Machine-learning estimates, not calculations

alpha-Al2O3 (#167), (Be_i–Mn_Al) defect complex / ML-HSE / binding energy (positive if they attract) (Mn_Al(+2) + Be_i(+2) → Mn_Al–Be_i(+4)): -1.38 eV
zinc-blende GaSb (F-43m), Sn on Ga's site next to Zn on Ga's site / ML-predicted HSE / binding energy (positive if they attract) (Sn_Ga(+1) + Zn_Ga(-1) → Sn_Ga–Zn_Ga(0)): 0.22 eV
4H-SiC, (Sc_Si–In_Si) defect complex / surrogate HSE / binding energy (positive if they attract) (In_Si(-1) + Sc_Si(0) → In_Si–Sc_Si(-1)): 0.08 eV
B4 ZnO, (Cr_i–Ga_O) defect complex / surrogate HSE / binding energy (positive if they attract) (Ga_O(-1) + Cr_i(+1) → Ga_O–Cr_i(0)): 1.36 eV
α-CaF2, vanadium interstitial defect paired with a fluorine interstitial / ML-predicted HSE / binding energy (positive if they attract) (F_i(-1) + vanadium_i(+1) → F_i–vanadium_i(0)): 0.77 eV
diamond cubic Si (#227), (Cl_i–H_Si) defect complex / ML-estimated HSE / binding energy (positive if they attract) (between neutral defects): 2.62 eV
zinc-blende ZnSe, (V_Zn–Al_Zn) defect complex / surrogate HSE / binding energy (positive if they attract) (Fermi level at mid-gap): 0.86 eV
zinc-blende GaP (F-43m), Mo on Ga's site next to interstitial Li / surrogate HSE / binding energy (positive if they attract) (Mo_Ga(+1) + Li_i(+1) → Mo_Ga–Li_i(+2)): -0.19 eV
ordered Hf0.5Zr0.5O2 (#7), (Si_Hf–Ge_Zr) defect complex, an ordered alloy / estimated HSE / binding energy (positive if they attract) (Fermi level at the conduction band's bottom): -0.67 eV
cubic InP (#216), (Ga_P–Ba_In) defect complex / ML-predicted HSE / binding energy (positive if they attract) (Ba_In(+1) + Ga_P(+2) → Ba_In–Ga_P(+3)): 1.55 eV
2H-MoS2 (#194), (W_Mo–Re_Mo) defect complex / ML-HSE / binding energy (positive if they attract) (Fermi level at mid-gap): -0.19 eV
rhombohedral LaAlO3 (R-3c), Ag on La's site next to P on O's site / ML-HSE / binding energy (positive if they attract) (Ag_La(-2) + P_O(+1) → Ag_La–P_O(-1)): 1.33 eV